Estimates for ideal, clean interfaces

formula & functional & remark & ideal work of separation [J/m²] \\
\hline
Zr(0001) with a HfN(100) overlayer & ML-predicted r2SCAN+rVV10 & - & 3.11 \\
ferroelectric orthorhombic HfO2(100) with a CaSO4(010) overlayer & ML-predicted r2SCAN+rVV10 & - & 0.9 \\
Nd(0001) with a Mn2Au(001) overlayer & ML-predicted r2SCAN+rVV10 & - & 2.69 \\
ScAl3(100) with a Ti(10-10) overlayer & ML-predicted r2SCAN+rVV10 & - & 3.83 \\
La4Ti3O12(0001) with a PdF4(100) overlayer & ML-predicted r2SCAN+rVV10 & - & 1.79 \\
MgPSe3(0001) with a SrMg2Bi2(0001) overlayer & ML-predicted r2SCAN+rVV10 & - & 0.29 \\
GaAs(110) with an AgCd2GaS4(100) overlayer & ML-predicted r2SCAN+rVV10 & - & 0.65 \\
Pm-3m PrHg(111) on P213 RuSi(110) & ML-predicted r2SCAN+rVV10 & this method failed a lab check: work of separation & 3.02 \\
Nb(110)/Sc-terminated aluminium diboride-type ScB2(0001) stack & ML-predicted r2SCAN+rVV10 & this method has passed no lab check, and failed one on pairs that react & 3.33 \\
Nb2B3(111) with a TaN(10-10) (P-6m2) overlayer & ML-predicted r2SCAN+rVV10 & - & 1.98 \\
Fm-3m YP(100) on I4/mmm Pt2Si(101) & ML-predicted r2SCAN+rVV10 & - & 1.9 \\
TaRu(101) with a NbSb2(10-1) overlayer & ML-predicted r2SCAN+rVV10 & - & 2.49 \\
TiSb2(112) with a PrHg(111) overlayer & ML-predicted r2SCAN+rVV10 & - & 2.4 \\
Zr2Ni(211) with a PdHg(110) overlayer & ML-predicted r2SCAN+rVV10 & - & 3.01 \\
Ga(111) with a HfH2(101) overlayer & ML-predicted r2SCAN+rVV10 & - & 2.02 \\
AlGaAs2(112) [zincblende (110)] with an Ag(110) overlayer & ML-predicted r2SCAN+rVV10 & this method failed a lab check: work of separation & 1.14 \\
NiAl(110)/litharge-type SnO(001) stack & ML-predicted r2SCAN+rVV10 & this method failed a lab check: a work of adhesion's change between two substrates & 0.94 \\
Si(100) with a Hf3Te2(001) overlayer & ML-predicted r2SCAN+rVV10 & this method failed a lab check: work of separation & 1.36 \\
Ba(110)/rock salt-type NaF(001) stack & ML-predicted r2SCAN+rVV10 & this method failed a lab check: a work of adhesion's change between two substrates & 0.23 \\
Fm-3m ZrB12(100) on Pm-3m VIr3(110) & ML-predicted r2SCAN+rVV10 & - & 5.05 \\
TiRu(100) with a HoRh(110) overlayer & ML-predicted r2SCAN+rVV10 & - & 3.74 \\
YB2(10-10) with an In(001) overlayer & ML-predicted r2SCAN+rVV10 & - & 2.42 \\
CuPd(110)/anti-CdI2-type Ta2C(01−12) stack & ML-predicted r2SCAN+rVV10 & this method has passed no lab check, and failed one on pairs that react & 3.83 \\
Ru(0001)/TiSi-terminated Mn5Si3-type Ti5Si3(10−11) stack & ML-predicted r2SCAN+rVV10 & this method has passed no lab check, and failed one on pairs that react & 4.56 \\
Pt(110) with a TaIr3(111) overlayer & ML-predicted r2SCAN+rVV10 & - & 4.48 \\
SrCu2O2(100) with a HfB2(0001) overlayer & ML-predicted r2SCAN+rVV10 & this method failed a lab check: work of separation & 2.76 \\
P63/mcm Hf5Ge3(10-10) on R32 Ni3S2(10-11) & ML-predicted r2SCAN+rVV10 & - & 3.34 \\
RbDyO2(10-14) with a ZrRu(111) overlayer & ML-predicted r2SCAN+rVV10 & this method failed a lab check: work of separation & 1.62 \\
Pt3Sn(111)/rock salt-type HfN(110) stack & ML-predicted r2SCAN+rVV10 & this method has passed no lab check, and failed one on pairs that react & 3.9 \\
Cmcm YGe(001) on P6/mmm CoSn(10-10) & ML-predicted r2SCAN+rVV10 & - & 2.35 \\
Fm-3m Co2MnAl(100) on Pnnm OsSb2(010) & ML-predicted r2SCAN+rVV10 & this method failed a lab check: work of separation & 2.63 \\
Zr5Te4(100) with a Mo(111) overlayer & ML-predicted r2SCAN+rVV10 & - & 2.42 \\